Learned estimates of DFT results for possibly hypothetical materials (not simulated directly):

[ML-DFT-r2SCAN] SnReCl6 (Cmc2_1, no. 36), (100) slab: ionization potential = 6.80 eV
[ML-DFT-r2SCAN] ScGaBP3O12 (C2, no. 5), (100) slab: ionization potential = 8.20 eV
[ML-DFT-r2SCAN] LaIn3S6 (P2_1/m, no. 11), (001) slab: ionization potential = 6.40 eV
[ML-r2SCAN+rVV10] AlBi7Te3S9 (P-1), (001) surface: ionization potential = 5.50 eV
[ML-DFT-r2SCAN] Ba5Ga6O14 (P2_1/c, no. 14), (101) slab: ionization potential = 4.81 eV
[ML-DFT-r2SCAN] RbBaZrNbO6 (F-43m, no. 216), (111) slab: ionization potential = 4.41 eV
[ML-r2SCAN+U] RaLu2MnO5 (I4/mcm, no. 140), (111) slab: ionization potential = 3.38 eV
[ML-DFT-r2SCAN] Bi15V16SbO64 (I-4m2, no. 119), (112) slab: ionization potential = 6.72 eV
[ML-r2SCAN+U+rVV10] CoBiO3 (Pnma, no. 62), (100) slab: ionization potential = 5.73 eV
[ML-DFT-r2SCAN] CdZnMnTe3 (Imm2, no. 44), (010) slab: ionization potential = 5.54 eV
[ML-DFT-r2SCAN] BaSeO4 (P21/c), (111) surface: ionization potential = 7.46 eV
[ML-DFT-r2SCAN] Bi8HfF6 (C2/m, no. 12), (20-1) slab: ionization potential = 4.68 eV
[ML-DFT-r2SCAN] K2PdH6 (Fm-3m, no. 225), (100) slab: ionization potential = 5.53 eV
[ML-DFT-r2SCAN] Lu2GeO5 (P21/c), (111) surface: ionization potential = 6.63 eV
[ML-DFT-r2SCAN] Cd2Si9S20 (P-42m, no. 111), (110) slab: ionization potential = 6.11 eV
[ML-r2SCAN+rVV10] SeF2 (Pnma, no. 62), (100) slab: ionization potential = 7.19 eV
[ML-DFT-r2SCAN] Rb3Y(BO3)2 (Pnma, no. 62), (010) slab: ionization potential = 3.76 eV
[ML-DFT-r2SCAN] Sc6NpO12 (R-3), (01-15) surface: ionization potential = 5.80 eV
[ML-DFT-r2SCAN] Lu3Bi2O5F5 (P21/m), (010) surface: ionization potential = 6.43 eV
[ML-DFT-r2SCAN] KVS5 (P2_1/c, no. 14), (001) slab: ionization potential = 4.71 eV
[ML-r2SCAN+rVV10] Ga5As3Se3 (Cm, no. 8), (24-1) slab: ionization potential = 5.64 eV
[ML-DFT-r2SCAN] Li2Sr2ZrSe5 (C2/m, no. 12), (10-1) slab: ionization potential = 5.12 eV
[ML-DFT-r2SCAN] TlCa3InTe4 (P3m1), (0001) surface: ionization potential = 4.05 eV
[ML-r2SCAN+rVV10] olivine-type Mn2SiSe4, (101) slab: ionization potential = 5.18 eV
[ML-r2SCAN+rVV10] NaSH·H2O (C2/m, no. 12), (13-1) slab: ionization potential = 5.55 eV
[ML-r2SCAN+U] Y3CoO6 (Cmc21), (100) surface: ionization potential = 4.52 eV
[ML-DFT-r2SCAN] Ba2GaTaO6 (R-3m, no. 166), (10-14) slab: ionization potential = 5.01 eV
[ML-DFT-r2SCAN] CuSc3O6 (C2/m), (201) surface: ionization potential = 6.51 eV
[ML-r2SCAN+rVV10] CaBiO2Cl (I4mm, no. 107), (100) slab: ionization potential = 5.86 eV
[ML-r2SCAN+rVV10] MoGe2N4 (P6_3/mmc, no. 194), (0001) slab: ionization potential = 5.48 eV
[ML-r2SCAN+U] Ba3VZn5Pb3O15 (C2/m, no. 12), (131) slab: ionization potential = 4.54 eV
[ML-DFT-r2SCAN] strontium zinc oxide (P4/mmm, no. 123), (112) slab: ionization potential = 3.93 eV